However they are worded, all statements below give machine-learned estimates of the named method's results, not calculations or measurements. Some random noise has been added.

At the estimated HSE06 level, the association energy (energy released on pairing, with all species neutral) for one Sr atom in place of a host Ge atom in the first coordination shell of the Pt_Ge substitutional defect in Ge (Fd-3m) is about 1.1 eV.
The pairing energy (isolated neutral defects minus neutral pair, positive if bound) that estimated HSE06 assigns to substitutional B on the Ti site in the first coordination shell of an extra Ti atom between lattice sites in TiO2 (I41/amd) is 4.3 eV.
For the interfacial work of separation of the interface between In(101) and TaN(110) (rock salt structure) containing B at a dose of 7.3e14 cm^-2 (remark: this method has passed no lab check, and failed one on pairs that react), estimated r2SCAN+rVV10 yields 1.5 J/m2.
Estimated HSE06 binding energy (separated minus paired, all defects neutral) for a single Ba atom replacing Si and one Br atom in place of a host Ge atom in adjacent positions in the SiGe, ordered as zinc blende (the real alloy is random) lattice: 3.7 eV.
For the Fe_i defect sitting between the Pt (fcc) film and the Ge(001) surface (remark: an idealized interface), the segregation energy (minimum dopant energy over interface sites minus its energy within the semiconductor) expected from estimated r2SCAN is -1.5 eV.
Entry for an interstitial Sc atom next to a single Pd interstitial in GaP: estimated HSE06 neutral-state binding energy = 1.3 eV.
